Machine-learning estimates, not calculations

According to estimated r2SCAN+rVV10, P63/mmc Pt2B(0001) on Pnma IrSi(101) has an ideal work of separation (W_sep) of 3.15 J m⁻². At the estimated r2SCAN+rVV10 level, Fd-3m NdPt2(110) on C2/c Pd5B2(100) shows an ideal work of separation (W_sep) of 3.01 J m⁻². At the estimated r2SCAN+rVV10 level, I4/m Zr5Te4(110) on R-3 CaPdF6(01-12) (remark: this method failed a lab check: work of separation) shows an ideal work of separation (W_sep) of 3.29 J m⁻². At the estimated r2SCAN+rVV10 level, R-3m Sb(0001) on Fm-3m Pb(111) shows an ideal work of separation (W_sep) of 0.54 J m⁻².